Surrogate-model predictions

zinc-blende SiC, substitutional Se on the Si site adjacent to C occupying one Si site by ML-predicted HSE06 (remark: shallow levels aren't counted) → depth of the +2/+1 level below the CBM 0.74 eV
C (space group Fd-3m), substitutional tellurium impurity next to an interstitial vanadium atom by ML-predicted HSE (remark: shallow levels aren't counted) → transition level below conduction band (0/-1) 0.57 eV
m-HfO2, O_i interstitial beside Mo at a Hf site by ML-predicted HSE06 (remark: shallow levels aren't counted) → CBM-referenced depth of ε(+3/+2) 5.26 eV
zinc-blende ZnSe, W in place of one Zn atom paired with a Co_i interstitial by surrogate HSE06 (remark: shallow levels aren't counted) → CBM-referenced depth of ε(0/-1) 0.12 eV
Hf0.5Zr0.5O2 in hafnia's polar orthorhombic form, with Hf and Zr in alternate (001) planes, O-on-Hf substitution directly beside the Na-on-Zr substitution by ML-HSE06 (remark: shallow levels aren't counted) → distance of the -4/-5 level below the conduction band 1.89 eV
rutile SnO2, C interstitial beside a Cl_O substitution by estimated HSE06 (remark: shallow levels aren't counted) → CBM-referenced depth of ε(+3/+1) 0.76 eV
monoclinic ZrO2, B in place of one Zr atom paired with substitutional Sc on the Zr sublattice by ML-HSE06 (remark: shallow levels aren't counted) → transition level below conduction band (+1/0) 4.46 eV
ZnTe (space group F-43m), interstitial C atom and interstitial F on neighbouring sites by surrogate HSE06 (remark: shallow levels aren't counted) → transition level below conduction band (+1/-1) 1.51 eV
bixbyite Y2O3, Mg on Y's site next to a vacancy of Y by ML-estimated HSE06 (remark: shallow levels aren't counted) → CBM-referenced depth of ε(-2/-4) 3.38 eV
α-Al2O3, V_O-Cu_i complex by ML-predicted HSE06 (remark: shallow levels aren't counted) → CBM-referenced depth of ε(+3/+2) 5.34 eV